compound	space group	system	method	remark	result
zirconium carbide/silicon(111), with segregated B	-	-	ML-DFT (r2SCAN)	-	specific interfacial energy 0.78 J/m^2
Rh2Ni3 (103) surface	I4/mmm, tetragonal	-	ML-DFT (r2SCAN)	-	r²SCAN ΔE_ads(O) -0.10 eV
Na2Te3Ge (0001) surface	P-3, trigonal	-	ML-DFT (r2SCAN)	-	surface energy γ 0.14 J/m^2
Ho3ScAl2Ga2Ru6	Cmcm	-	ML-DFT (r2SCAN)	-	ρ(300 K) 69 μΩ cm
In13.5Ti8.5Sn8.5Ge5O64.4 glass	-	-	ML-r2SCAN+rVV10	a learned potential made the glass	formation energy per atom (E_form) -2.15 eV per atom
amorphous Si64Al36 oxynitride with 6% N	-	-	ML-DFT (r2SCAN)	a learned potential made the glass	formation energy per atom (ΔEf) -2.83 eV per atom
GaAsS3	Pnma, orthorhombic	-	ML-r2SCAN+rVV10	without LO-TO splitting	ω_max(Γ) 397 cm^-1
lithium(110)/silicon nitride (10−10) (α-silicon nitride type) interface	-	-	ML-r2SCAN+rVV10	this method failed a lab check	reversible work per unit area to separate the interface into two free surfaces 2.59 J/m^2
Au(001) on MgF2(100) (rutile structure)	-	-	ML-r2SCAN+rVV10	this method failed a lab check	reversible work per unit area to separate the interface into two free surfaces 0.31 J/m^2
TaBiO4	C2/c, monoclinic	Zr(Ta)	an ML model of the study of a defect (r2SCAN, against HSE06's band edges)	further charges may be stable	defect formation enthalpy at mid-gap EF under the growth conditions most favourable to the defect -0.18 eV
GeSbTe glass (atomic ratio Ge:Sb:Te = 6:24:70)	-	-	ML-r2SCAN+rVV10	a learned potential made the glass	modulus of elasticity 21.0 GPa
K2SnSi6O15	P422	-	ML-DFT (r2SCAN)	-	effective mass of holes 6.2 mₑ
LaZn5/aluminum phosphide (001)	-	-	ML-DFT (r2SCAN)	-	specific interfacial energy 0.39 J/m^2
Co2MnGe(111) [Fm-3m] deposited on zinc sulfide (0001)A [P63mc] [4H polytype]	-	-	ML-r2SCAN+rVV10 with HSE06 band edges	this method failed a lab check	n-type SBH 1.66 eV
La6GeTeP2S5	P6/mmm	-	ML-r2SCAN+rVV10	-	bulk modulus 65 GPa
SnPt2Rb2 (110) surface	C2/c, monoclinic	-	ML-r2SCAN+rVV10	-	surface energy γ 0.49 J/m^2
Ga3Pd2Sc3 (10-10) surface	P-3m1, trigonal	-	ML-DFT (r2SCAN)	-	WF 3.65 eV
amorphous SiO2/HfO2 with an oxide layer of 75% Sc and 25% Cs	-	-	ML-DFT (r2SCAN)	a learned potential made the glass; this method failed a lab check; the HfO2 is largely crystalline	threshold voltage shift -0.625 V
tantalum(110) [Im-3m]/copper gallium diselenide (110) [I-42d]	-	-	ML-r2SCAN+rVV10	this method failed a lab check	work per unit area to separate the interface into two free surfaces 2.68 J/m^2
CsP4Se8O24Cl	I4, tetragonal	-	ML-r2SCAN+U	-	effective mass of holes 8.8 mₑ
Ta3LaO9	C2/c, monoclinic	-	ML-DFT (r2SCAN)	-	bulk modulus 160 GPa
CoLu3O6	Cmc21, orthorhombic	-	ML-hybrid DFT (HSE06)	-	predicted band-gap energy 2.98 eV
Sb3Be gate electrode on a-Al2O3	-	-	ML-DFT (r2SCAN)	a learned potential made the glass	work of separation W_sep without relaxation 1.04 J/m^2
Hf2Ti3MoO12	R3m	-	ML-r2SCAN+U	-	predicted band-gap energy 1.45 eV